Rough figures, taken from calculations and perturbed at random.

Going by approximate dielectric-dependent hybrid with spin–orbit coupling, the conduction band offset ΔE$_{c}$ (positive if lower in PbSnO$_{3}$) for the PbSnO$_{3}$/La$_{x}$Y$_{1-x}$ScO$_{3}$ (x = 0.5) interface (substrate: NdScO$_{3}$(001)) (remark: this method failed a lab check: barrier for electrons) should be 2.7 eV.
The approximate DFT-r2SCAN prediction for the lowest energy found relative to the nearest-neighbour configuration for defects 4.28 Å apart in charge state +3 of Si on In's site next to a vacancy of O in bixbyite In2O3 (Ia-3) is 0.98 eV.
The short answer is that the approximate DFT-r2SCAN metastable (3-/2-) CTL above the VBM for Ti-site Nb paired with a vacant Ti site in anatase (O$_{2}$Ti) is about 0.25 eV.
As for B-site C paired with a vacant B site in BN (F-43m), the complex binding energy ($\mathrm{C_{B}}^{+}$ + $\mathrm{Va_{B}}^{0}$ -> ($\mathrm{C_{B}}$–$\mathrm{Va_{B}}$)$^{+}$, energy released on pairing) with approximate DFT-r2SCAN comes out at about 0.19 eV.
The approximate PBE0 value of the metastable (-/0) CTL above the VBM for the O self-interstitial in β-Ga$_{2}$O$_{3}$ is 4.3 eV.
The approximate DFT-r2SCAN result for the Arrhenius activation energy for diffusion of Si migration by the vacancy mechanism in Ni (Fm-3m, fcc, on Ni's site, paired with a vacancy of Ni) is 2.0 eV.
For As replacing Ge on the amorphous side of the Ti$_{0.50}$(Si,Ge)0.50/Si$_{0.5}$Ge$_{0.5}$ contact (site 24 of wide sample 6, 7-fold Ti coordination), we find the approximate r2SCAN (VASP, relaxed) dopant segregation energy referenced to the bulk to be about -1.51 eV.
The short answer is that the approximate DFT-r2SCAN segregation energy normalised per defect for a (21-30) ruthenium grain boundary decorated with an interstitial S atom in void 1 and a substitutional C atom on the dilated lattice site is about -1.0 eV.
The rigid work of separation for an Ir$_{3}$Zr gate on SiO$_{2}$ (remark: a learned potential made the glass), according to approximate DFT-r2SCAN, is about 1.0 J/m2.
In the approximate DFT-r2SCAN description of an interstitial O atom at the Si$_{0.5}$Ge$_{0.5}$-on-Si(110) interface (sheet concentration of 1.19×10¹⁴ atoms/cm²) (remark: the alloy is an ordered stand-in), the change in the band offsets of Si$_{0.5}$Ge$_{0.5}$ relative to Si is about -0.02 eV.
For Ga-site B paired with a F interstitial in wurtzite GaN (remark: B_Ga–F_i can rearrange into a lower defect; F_i can rearrange into a lower defect), approximate DFT-HSE06 gives the complex binding energy ($\mathrm{B_{Ga}}^{0}$ + $\mathrm{F_{i}}^{0}$ -> ($\mathrm{B_{Ga}}$–$\mathrm{F_{i}}$)$^{0}$, energy released on pairing) as about 1.4 eV.
The E(solute in Ge) − E(solute in Si$_{0.25}$Ge$_{0.75}$) that approximate DFT-r2SCAN assigns to S substituting for Ge or Si at the interface of Ge grown on Si$_{0.25}$Ge$_{0.75}$(001) (sheet concentration of 1.59×10¹⁴ atoms/cm²) (remark: the alloy is an ordered stand-in) is about 0.2 eV.
Note on an oxygen–silicon divacancy in sinoite (N$_{2}$OSi$_{2}$) (remark: the host may rearrange around v_O–v_Si(+2); a lower state of v_O–v_Si(+2) may be missing; v_Si can rearrange into a lower defect): complex binding energy ($\mathrm{Va_{O}}^{2+}$ + $\mathrm{Va_{Si}}^{0}$ -> ($\mathrm{Va_{O}}$–$\mathrm{Va_{Si}}$)$^{2+}$, energy released on pairing) with approximate DFT-HSE06 is 4.5 eV.
For Hf-site La paired with Hf-site Y in o-HfO$_{2}$ (Pca2$_{1}$) (remark: the host may rearrange around La_Hf–Y_Hf(+1); the host may rearrange around La_Hf(+1)), we find the approximate DFT-r2SCAN complex binding energy ($\mathrm{La_{Hf}}^{+}$ + $\mathrm{Y_{Hf}}^{0}$ -> ($\mathrm{La_{Hf}}$–$\mathrm{Y_{Hf}}$)$^{+}$, energy released on pairing) to be 0.4 eV.
Result for B-site Al paired with a vacant N site in h-BN (P6$_{3}$/mmc), approximate DFT-HSE06 level, complex binding energy (neutral pair from neutral constituents, energy released on pairing): 3.7 eV.
